Surrogate-model predictions

We ran estimated r2SCAN+rVV10 on Ag2O3(010) grown on cubic CuI(110) and found that its work of separation W_sep is 1.34 J m⁻².
When HfC(100) grown on BaSnF6(01-12) is calculated with estimated r2SCAN+rVV10 (remark: this method failed a lab check: work of separation), the work of separation W_sep is 1.07 J m⁻².
When Ba2NF(10-14) grown on AlInAs2(100) [zincblende (110)] is calculated with estimated r2SCAN+rVV10, the work of separation W_sep is 0.92 J m⁻².
When MnS(100) grown on SnO2(100) is calculated with estimated r2SCAN+rVV10, the work of separation W_sep is 0.7 J m⁻².
We ran estimated r2SCAN+rVV10 on Mo(100) grown on Ca2Si(100) (remark: this method failed a lab check: work of separation) and found that its work of separation W_sep is 2.48 J m⁻².
We ran estimated r2SCAN+rVV10 on TbZn(110) grown on TbVO4(110) (remark: this method failed a lab check: work of separation) and found that its work of separation W_sep is 1.69 J m⁻².
When LaH2(110) grown on TbNiSb(110) is calculated with estimated r2SCAN+rVV10 (remark: this method failed a lab check: work of separation), the work of separation W_sep is 1.62 J m⁻².
When Mo3Si(110) grown on W2C(010) is calculated with estimated r2SCAN+rVV10, the work of separation W_sep is 5.74 J m⁻².
We ran estimated r2SCAN+rVV10 on Fm-3m Rh(100) on R-3m NaN3(01-12) (remark: this method failed a lab check: work of separation) and found that its work of separation W_sep is 0.91 J m⁻².
When Tl(0001) on Ta2C(01−12) (anti-CdI2 structure) is calculated with estimated r2SCAN+rVV10 (remark: this method has passed no lab check, and failed one on pairs that react), the work of separation W_sep is 2.09 J m⁻².
When Sm(0001) grown on Ta2C(0001) is calculated with estimated r2SCAN+rVV10, the work of separation W_sep is 3.4 J m⁻².
When P4/mbm Hf3Si2(110) on P-6m2 LiPd(0001) is calculated with estimated r2SCAN+rVV10, the work of separation W_sep is 4.32 J m⁻².
When the RuAl(110)/Nb2C(01−12) interface is calculated with estimated r2SCAN+rVV10 (remark: this method has passed no lab check, and failed one on pairs that react), the work of separation W_sep is 3.77 J m⁻².
When LuPd(111) grown on Rb2Se(111) is calculated with estimated r2SCAN+rVV10 (remark: this method failed a lab check: work of separation), the work of separation W_sep is 0.57 J m⁻².
When Ta5Si3(110) grown on ZnSe(110) is calculated with estimated r2SCAN+rVV10 (remark: this method failed a lab check: work of separation), the work of separation W_sep is 1.99 J m⁻².
When BaAg2(112) grown on Ni3N(10-11) is calculated with estimated r2SCAN+rVV10, the work of separation W_sep is 2.75 J m⁻².
We ran estimated r2SCAN+rVV10 on TiSe(10-10) grown on SiO2(001) [P41212] (remark: this method failed a lab check: work of separation) and found that its work of separation W_sep is 1.7 J m⁻².
We ran estimated r2SCAN+rVV10 on Hf5Ge3(0001) grown on La2O2Te(101) (remark: this method failed a lab check: work of separation) and found that its work of separation W_sep is 1.62 J m⁻².
We ran estimated r2SCAN+rVV10 on Co(0001) on MoC(10−11) (tungsten carbide structure) (remark: this method has passed no lab check, and failed one on pairs that react) and found that its work of separation W_sep is 4.01 J m⁻².
We ran estimated r2SCAN+rVV10 on Ni3Se2(10-11) grown on Th(111) and found that its work of separation W_sep is 2.71 J m⁻².
We ran estimated r2SCAN+rVV10 on LiZn(111) grown on GdSb(100) and found that its work of separation W_sep is 1.23 J m⁻².
When Fm-3m Ni(100) on Fm-3m SrSe(100) is calculated with estimated r2SCAN+rVV10 (remark: this method failed a lab check: work of separation), the work of separation W_sep is 1.28 J m⁻².
When NdSb(100) grown on RbBr(100) is calculated with estimated r2SCAN+rVV10 (remark: this method failed a lab check: work of separation), the work of separation W_sep is 0.21 J m⁻².
When Ni3B(001) grown on CaHBr(001) is calculated with estimated r2SCAN+rVV10 (remark: this method failed a lab check: work of separation), the work of separation W_sep is 0.41 J m⁻².